Surrogate-model predictions

Crystal & Symmetry & System & Functional & Remark & Result \\
\hline
corundum (Al2O3) & - & N on O's site next to Se on O's site & estimated HSE06 & - & binding energy (positive if they attract) (N_O(+3) + Se_O(+2) → N_O–Se_O(+5)) -0.27 eV \\
bixbyite Y2O3 & - & +2 state of interstitially diffusing Ba & ML-r2SCAN & - & migration barrier 1.93 eV \\
tetragonal SrTiO3 & - & first-neighbour pair formed by a single Co interstitial and P occupying one Ti site & ML-HSE06 & - & charge-conserving binding energy for P_Ti(+1) + Co_i(+2) → P_Ti–Co_i(+3) 0.26 eV \\
beta-Si3N4 & P63/m & B_Si-Sb_Si pair & estimated HSE06 & shallow levels aren't counted & transition level for 0/-2 relative to the VBM 4.02 eV \\